Within ML-r2SCAN with HSE06 band edges, a substitutional Hf impurity at the Br site in Br2 Ca1 O6 (space group #147) (remark: further charges may be stable) is found to have a (+/0) thermodynamic transition level above the valence band edge of 2.0 eV.
A substitutional S impurity at the Se site in Mg2 P2 Se6 (space group #148) was studied in ML-HSE06 (remark: further charges may be stable), where its (+/0) thermodynamic transition level above the valence band edge equals 0.0 eV.
A substitutional Si impurity at the Ga site in Ba2 Ga6 O11 (space group #58) was studied in ML-DD-RSH-CAM (remark: further charges may be stable), where its (+/0) thermodynamic transition level above the valence band edge equals 6.3 eV.
Within ML-r2SCAN+rVV10 with HSE06 band edges, a P interstitial in Al5 As3 P1 Sb1 (space group #6) (remark: further charges may be stable) is found to have a (+/0) thermodynamic transition level above the valence band edge of 0.5 eV.
Within ML-HSE06, a Sn-on-Zn antisite defect in wurtzite-stannite Cu$_{2}$ZnSnS$_{4}$ (remark: further charges may be stable) is found to have a (+/0) thermodynamic transition level above the valence band edge of 0.6 eV.
Within ML-DD-RSH-CAM, a S vacancy defect in S1 Sb2 Sr4 (space group #2) (remark: further charges may be stable) is found to have a (+/0) thermodynamic transition level above the valence band edge of 1.2 eV.
Within ML-DD-RSH-CAM, a Se vacancy defect in As1 Rb1 Se2 (space group #61) (remark: further charges may be stable) is found to have a (+/0) thermodynamic transition level above the valence band edge of 1.0 eV.
A substitutional Mn impurity at the Mg site in As4 Hg1 Mg1 Sn2 (space group #82) was studied in ML-HSE06 (remark: further charges may be stable), where its (+/0) thermodynamic transition level above the valence band edge equals 0.0 eV.
A substitutional Sb impurity at the Ge site in As4 Be2 Ge1 Si1 (space group #82) was studied in ML-r2SCAN with HSE06 band edges (remark: further charges may be stable), where its (+/0) thermodynamic transition level above the valence band edge equals 1.2 eV.
Within ML-DD-RSH-CAM, a substitutional Tb impurity at the Li site in Ga1 Li3 O4 Rb2 (space group #72) (remark: further charges may be stable; 4f levels left out) is found to have a (+/0) thermodynamic transition level above the valence band edge of 6.3 eV.
Within ML-HSE06, a substitutional Ca impurity at the Cu site in Cu1 Ge1 P1 S1 (space group #160) (remark: further charges may be stable) is found to have a (+/0) thermodynamic transition level above the valence band edge of 0.6 eV.
Within ML-DD-RSH-CAM, a Pt vacancy defect in Cd9 Ge1 Pt3 S3 Se11 (space group #5) (remark: further charges may be stable) is found to have a (+/0) thermodynamic transition level above the valence band edge of 0.6 eV.
Within ML-DD-RSH-CAM, Al on As's site in Rb3AlAs2 (space group P-1) (remark: further charges may be stable) is found to have a (+/0) thermodynamic transition level above the valence band edge of 0.4 eV.
Within ML-HSE06, Si vacancy in Sr7SiN6 (space group Pbcn) (remark: further charges may be stable) is found to have a (+/0) thermodynamic transition level above the valence band edge of 1.7 eV.
Within ML-HSE06, a substitutional Nb impurity at the Hf site in Hf1 Se3 Tl2 (space group #11) (remark: further charges may be stable) is found to have a (+/0) thermodynamic transition level above the valence band edge of 0.2 eV.
Within ML-r2SCAN+rVV10 with HSE06 band edges, a Ge interstitial in Ge1 Mg1 Se2 (space group #166) (remark: further charges may be stable) is found to have a (+/0) thermodynamic transition level above the valence band edge of 0.8 eV.
A substitutional Sb impurity at the Ge site in low-temperature Ru$_{2}$Ge$_{3}$ was studied in ML-r2SCAN with HSE06 band edges (remark: further charges may be stable), where its (+/0) thermodynamic transition level above the valence band edge equals 0.9 eV.
A substitutional La impurity at the Hg site in Cu2 Hg1 Si1 Te4 (space group #121) was studied in ML-r2SCAN+rVV10 with HSE06 band edges (remark: further charges may be stable), where its (+/0) thermodynamic transition level above the valence band edge equals 0.8 eV.
Within ML-HSE06, S on In's site in NaIn5S8 (space group F-43m) (remark: further charges may be stable) is found to have a (+/0) thermodynamic transition level above the valence band edge of 1.1 eV.
Si vacancy in BeSiSb2 (space group I-42d) was studied in ML-r2SCAN with HSE06 band edges (remark: further charges may be stable), where its (+/0) thermodynamic transition level above the valence band edge equals 0.1 eV.
Interstitial O in AgZrSi2O7 (space group P-1) was studied in ML-HSE06 (remark: further charges may be stable), where its (+/0) thermodynamic transition level above the valence band edge equals 0.9 eV.
A substitutional W impurity at the Ta site in Ga1 O4 Ta1 (space group #13) was studied in ML-HSE06 (remark: further charges may be stable), where its (+/0) thermodynamic transition level above the valence band edge equals 3.8 eV.
A Te interstitial in Ba1 Mn1 O6 Te1 (space group #149) was studied in ML-HSE06 (remark: further charges may be stable), where its (+/0) thermodynamic transition level above the valence band edge equals 2.9 eV.
A substitutional Br impurity at the S site in Ag1 In1 S2 (space group #166) was studied in ML-HSE06 (remark: further charges may be stable), where its (+/0) thermodynamic transition level above the valence band edge equals 0.9 eV.